# Values estimated by a neural network for real and hypothetical materials (not calculations)

orthorhombic Hf₃MoN₆(1 1 0) (space group Cmc2₁)
functional: ML-r2SCAN
ionization potential: 5.56 eV